compound & space group & case & functional & surface energy [J/m^2] \\
\hline
(100)-oriented TiTe surface & I4$_1$md, #109 & - & ML-r²SCAN & 0.9 \\
UO & R-3m & (01-12) surface & ML-r²SCAN+rVV10 & 1.5 \\
(001)-oriented CuCa$_2$(AsO$_4$)$_2$ surface & P$\bar{1}$, #2 & - & ML-r²SCAN & 0.5 \\
(1$\bar{1}$0)-oriented Pb$_6$Sc$_2$HfSn$_2$Te$_{13}$ surface & P$\bar{1}$, #2 & - & ML-r²SCAN+rVV10 & 0.4 \\
In12Si2Ge & P63mc & (21-30) surface & ML-r²SCAN & 0.4 \\
(001)-oriented La$_4$NiBi$_2$ surface & I4/mmm, #139 & - & ML-r²SCAN+rVV10 & 0.6 \\
(0001)-oriented Y$_2$ThScN$_4$ surface & R$\bar{3}$m, #166 & - & ML-r²SCAN & 1.9 \\
(211)-oriented Ba$_2$SnRh$_3$ surface & Pm$\bar{3}$n, #223 & - & ML-r²SCAN+rVV10 & 0.9 \\
Co2MnSi & Fm-3m & (110) surface & ML-r²SCAN & 2.4 \\
SrIr4B4 & P42/n & (110) surface & ML-r²SCAN & 1.6 \\
Ba2CuF7 & P-31c & (2-1-14) surface & ML-r²SCAN+D4 & 0.5 \\
(001)-oriented Ba$_2$RhO$_4$ surface & I4$_1$/acd, #142 & - & ML-r²SCAN & 0.4 \\
(113)-oriented NiMg$_5$PdV surface & P4/mmm, #123 & - & ML-r²SCAN & 1.2 \\
Bi2VSe4 & C2/m & (20-1) surface & ML-r²SCAN & 0.2 \\
MnNiCo2 & P4/mmm & (001) surface & ML-r²SCAN & 2.4 \\
(0001)-oriented Zr$_2$Mn$_3$Ga surface & P6$_3$/mmc, #194 & - & ML-r²SCAN & 2.0 \\